ML-DFT (r2SCAN) predicts that BaHfSe3 (Pnma) has an ε_elec from r2SCAN of 8.5. ML-B3LYP gives SrZnGaCoIr2O10 (C2/c) a high-frequency dielectric constant of 8.4. ML-HSE06, on the structure from r2SCAN gives Ca4BiAsO (I4mm) a high-frequency dielectric constant (HSE06) of 7.36. ML-hybrid DFT (HSE06) gives BaTi7Se3S12 (P321) a high-frequency dielectric constant of 10.1. ML-DFT (r2SCAN) gives K2Zn21Se22 (P-4m2) an ε_elec from r2SCAN of 6.24. ML-r2SCAN and r2SCAN+rVV10 gives Si6Mo3As2Se18S5 (R3) a high-frequency dielectric constant of 6.48. ML-hybrid DFT (HSE06) predicts that RbNa2CuO2 (I4mm) has a high-frequency dielectric constant of 2.98. ML-DFT (r2SCAN) predicts that Sr3La(CN2)2F5 (Cm) has an ε_elec from r2SCAN of 3.01. ML-hybrid DFT (HSE06) predicts that PbBaF6 (Cmme) has a high-frequency dielectric constant of 2.44. ML-hybrid DFT (HSE06) gives RbCa2TaGe2O9 (P21) a high-frequency dielectric constant of 3.12. ML-hybrid DFT (HSE06) predicts that Pb2SiO4 (lead orthosilicate) (P21/c) has a high-frequency dielectric constant of 4.10. ML-HSE06, on the structure from r2SCAN+U predicts that Ba2Mo3O9 (P21/c) has a high-frequency dielectric constant of 5.84. ML-hybrid DFT (HSE06) gives tetragonal sodium aluminum hydride a high-frequency dielectric constant of 2.97. ML-DFT (r2SCAN) predicts that Mg3WO6 (R-3) has an ε_elec from r2SCAN of 3.83. ML-DFT (r2SCAN) predicts that Na2O2 (sodium peroxide) (P-62m) has a high-frequency dielectric constant of 2.39. ML-DFT (r2SCAN) predicts that AlGe (Pbca) has an ε_elec from r2SCAN of 22.8.